ThRu4As10P2 [Imm2], 300 K; ML-DFT-r2SCAN; lattice thermal conductivity κ_pure of isotopically pure material 5.0 W/mK
bcc Sb, Co as a dilute alloying solute; ML-DFT-r2SCAN; solution energy E_sol (elemental solute reference) 0.79 eV